Estimated by a model fitted to DFT

Pt2Ge(10-10)/Mo3Te4(11-20); estimated r2SCAN+rVV10; work of separation: 1.28 J/m²
HfTe3(001)/SnO(001); estimated r2SCAN+rVV10 (remark: this method failed a lab check: work of separation); work of separation: 0.34 J/m²
Ti5Te4(100)/NaBr(110); estimated r2SCAN+rVV10 (remark: this method failed a lab check: work of separation); work of separation: 0.21 J/m²
DyH2(110)/FeNi3(110); estimated r2SCAN+rVV10; work of separation: 3.06 J/m²
W2C(101)/PdSe(100); estimated r2SCAN+rVV10 (remark: this method failed a lab check: work of separation); work of separation: 3.48 J/m²
CuAu(101) deposited on MgF2(110); estimated r2SCAN+rVV10 (remark: this method failed a lab check: a work of adhesion's change between two substrates); work of separation: 0.56 J/m²
LaPb3(111)/La2O2Se(0001); estimated r2SCAN+rVV10 (remark: this method failed a lab check: work of separation); work of separation: 0.9 J/m²
Cs2SnCl6(111)/BaSe3(100); estimated r2SCAN+rVV10; work of separation: 0.19 J/m²
AlTi4N3(0001)/CrB(021); estimated r2SCAN+rVV10; work of separation: 6.3 J/m²
TiIr3(110)/Y6WO12(01-12); estimated r2SCAN+rVV10 (remark: this method failed a lab check: work of separation); work of separation: 2.14 J/m²
CrO2(110)/CrB4(001); estimated r2SCAN+rVV10; work of separation: 2.59 J/m²
LaCuO3(10-14)/GdScO3(100); estimated r2SCAN+rVV10 (remark: this method failed a lab check: work of separation); work of separation: 3.13 J/m²
Ir2Si(100)/Pt2Si(100); estimated r2SCAN+rVV10; work of separation: 3.93 J/m²
YGe3(010)/hexagonal ZnS(10-10) [4H polytype]; estimated r2SCAN+rVV10 (remark: this method failed a lab check: work of separation); work of separation: 1.6 J/m²
Cu6Sn5(001)/NiSb(10-10); estimated r2SCAN+rVV10; work of separation: 1.5 J/m²
Te3SeO8(001)/Se(10-10); estimated r2SCAN+rVV10; work of separation: 0.19 J/m²